Q: What does ML-r2SCAN with HSE06 band edges give for a film of Ti<sub>3</sub>Ir on 6H-SiC(0001) (remark: this method failed a lab check)?
A: The electron barrier is 0.61 eV.

Q: What does ML-r2SCAN+rVV10 with HSE06 band edges give for MoSi<sub>2</sub>N<sub>4</sub> monolayer supported on nickel monoaluminide (110) (remark: this method failed a lab check)?
A: The electron barrier is 1.02 eV.